Machine-learning estimates, not calculations

Nb$_{2}$C (100)/Ti$_{3}$B$_{4}$ (001) | ML-r2SCAN+rVV10 | work of separation (WoS) 3.99 J m-2
TiSi$_{2}$ (001) [Fddd]/Rb$_{2}$S (111) | ML-r2SCAN+rVV10 (remark: this method failed a lab check: work of separation) | work of separation (WoS) 0.44 J m-2
W$_{2}$B (001)/Pt$_{2}$Si (100) | ML-r2SCAN+rVV10 | work of separation (WoS) 4.74 J m-2
Al-terminated Ta$_{2}$AlC (0001) (211 MAX type) covered by Ir (001) | ML-r2SCAN+rVV10 (remark: this method has passed no lab check, and failed one on pairs that react) | interfacial cleavage energy 5.86 J m-2
Al$_{2}$O$_{3}$ (100) (β-gallia structure) covered by Al$_{3}$Sc (111) | ML-r2SCAN+rVV10 (remark: this method failed a lab check: a work of adhesion's change between two substrates) | interfacial cleavage energy 0.45 J m-2
FeSn (20$\bar{2}$1)/SrCN$_{2}$ (01$\bar{1}$2) | ML-r2SCAN+rVV10 (remark: this method failed a lab check: work of separation) | work of separation (WoS) 0.47 J m-2
Cr (110)/cubic C (111) | ML-r2SCAN+rVV10 (remark: this method failed a lab check: work of separation) | work of separation (WoS) 5.26 J m-2
NbGa$_{3}$ (001)/HfW$_{2}$ (100) | ML-r2SCAN+rVV10 | work of separation (WoS) 4.55 J m-2
IrSi (011) (MnP type) covered by Mg (0001) | ML-r2SCAN+rVV10 (remark: this method has passed no lab check, and failed one on pairs that react) | interfacial cleavage energy 2.31 J m-2
Ta$_{2}$B (001)/SrSnO$_{3}$ (010) | ML-r2SCAN+rVV10 (remark: this method failed a lab check: work of separation) | work of separation (WoS) 4.12 J m-2
Na (110)/hexagonal CdS (11$\bar{2}$0) | ML-r2SCAN+rVV10 (remark: this method failed a lab check: work of separation) | work of separation (WoS) 0.85 J m-2
TaN (11$\bar{2}$0) [P$\bar{6}$m2]/CuInO$_{2}$ (01$\bar{1}$2) | ML-r2SCAN+rVV10 (remark: this method failed a lab check: work of separation) | work of separation (WoS) 2.1 J m-2
Pt (111)/Cu$_{2}$GeTe$_{3}$ (121) | ML-r2SCAN+rVV10 | work of separation (WoS) 2.24 J m-2
Fm-3m Pt(110) on P42/mnm TaO2(100) | ML-r2SCAN+rVV10 | work of separation (WoS) 2.65 J m-2
C2/m HgCdO2(11-1) on Pmn21 Ag3AsS4(110) | ML-r2SCAN+rVV10 | work of separation (WoS) 0.53 J m-2
Na (110)/Sb$_{2}$Se$_{3}$ (100) | ML-r2SCAN+rVV10 (remark: this method failed a lab check: work of separation) | work of separation (WoS) 0.9 J m-2
I4/mmm MoSi2(101) on F-43m ZnS(110) | ML-r2SCAN+rVV10 (remark: this method failed a lab check: work of separation) | work of separation (WoS) 1.25 J m-2
P-6m2 NbN(10-11) on P4/mmm K2PdCl4(100) | ML-r2SCAN+rVV10 (remark: this method failed a lab check: work of separation) | work of separation (WoS) 1.84 J m-2
Ni$_{3}$Sn$_{4}$ (100)/InGaN$_{2}$ (010) [wurtzite (10-10)] | ML-r2SCAN+rVV10 (remark: this method failed a lab check: work of separation) | work of separation (WoS) 2.35 J m-2
Fm-3m Al(110) on Pnma Ca3SiO(100) | ML-r2SCAN+rVV10 (remark: this method failed a lab check: work of separation) | work of separation (WoS) 1.56 J m-2
Ni$_{3}$Si (110)/NaHF$_{2}$ (01$\bar{1}$2) | ML-r2SCAN+rVV10 (remark: this method failed a lab check: work of separation) | work of separation (WoS) 0.83 J m-2
In$_{2}$Ge$_{2}$O$_{7}$ (110)/MgF$_{2}$ (100) | ML-r2SCAN+rVV10 | work of separation (WoS) 0.79 J m-2
P4/mmm FePt(101) on P63/m PrBr3(11-20) | ML-r2SCAN+rVV10 (remark: this method failed a lab check: work of separation) | work of separation (WoS) 0.57 J m-2
AgBr (100)/rhombohedral BaTiO$_{3}$ (11$\bar{2}$0) | ML-r2SCAN+rVV10 | work of separation (WoS) 0.66 J m-2
ScSe (100)/SrPd$_{2}$ (110) | ML-r2SCAN+rVV10 | work of separation (WoS) 1.76 J m-2
Pm-3m ScPd3(110) on P4/mmm NbRu(111) | ML-r2SCAN+rVV10 | work of separation (WoS) 4.63 J m-2
Cmcm YGe3(010) on Cmmm BiTi8O7(010) | ML-r2SCAN+rVV10 | work of separation (WoS) 2.05 J m-2
HfN (001) (rock salt type) covered by TiAl (101) | ML-r2SCAN+rVV10 (remark: this method has passed no lab check, and failed one on pairs that react) | interfacial cleavage energy 2.56 J m-2
TlBiS$_{2}$ (10$\bar{1}$4)/Si (100) | ML-r2SCAN+rVV10 | work of separation (WoS) 1.34 J m-2
P4/mmm CuAu(001) on Pnma Ni3B(010) | ML-r2SCAN+rVV10 | work of separation (WoS) 4.22 J m-2
Ge (111)/tetragonal HfO$_{2}$ (100) | ML-r2SCAN+rVV10 | work of separation (WoS) 1.01 J m-2
Rh(111) on LaOBr(001) (matlockite structure) | ML-r2SCAN+rVV10 (remark: this method failed a lab check: a work of adhesion's change between two substrates) | interfacial cleavage energy 0.55 J m-2